# Learned estimates of DFT results for possibly hypothetical materials

We ran ML-r2SCAN+rVV10 on the CsYCuBr$_{6}$ (10$\bar{1}$) surface (space group P1) and found that its surface energy is 0.20 J/m².
When the MgAgZn (017) surface (space group Immm) is calculated with ML-DFT (r2SCAN), the surface energy is 0.94 J/m².
When SrP$_{2}$O$_{4}$ (space group Fdd2) is calculated with ML-r2SCAN+rVV10 (remark: without LO-TO splitting), the highest phonon wavenumber at q = 0 (without LO–TO splitting) is 1067 1/cm.
We ran ML-DFT (r2SCAN) on GdTl31O48 (space group R-3) and found that its shear modulus μ is 38.2 GPa.
When the (001) surface of Zr25Te48 (space group P2/m) is calculated with ML-DFT (r2SCAN), the surface energy is 0.06 J/m².
We ran ML-DFT (r2SCAN) on the Ti$_{2}$FeGe$_{3}$Pt$_{5}$W$_{5}$ (0001) surface (space group R3m) and found that its surface energy is 1.87 J/m².
When the BaCr$_{3}$Ir$_{2}$N$_{4}$ (11$\bar{1}$) surface (space group P2/c) is calculated with ML-DFT (r2SCAN), the E$_{ads}$(H) from r2SCAN is -0.77 eV.
When Sm$_{2}$AlGe$_{6}$ (space group C2/m) is calculated with ML-DFT (r2SCAN), the electrical resistivity at 300 K is 44.1 μΩ·cm.